{"compound": "NiRh₅", "space_group": "P3̄", "method": "ML-PBEsol", "electrical resistivity at 300 K [μΩ·cm]": 14}
{"compound": "Y3In2Ga3O12", "space_group": "Ia-3d", "method": "ML-r2SCANh", "remark": "without LO-TO splitting", "ω_max(Γ) [cm⁻¹]": 737}
{"compound": "ReTiSi", "space_group": "P6̄2m", "method": "ML-r2SCAN+rVV10", "rigidity modulus [GPa]": 142}
{"compound": "SrC₃", "space_group": "P2₁/c", "system": "(010) surface plane", "method": "ML-r²SCAN", "vacuum work function [eV]": 2.4}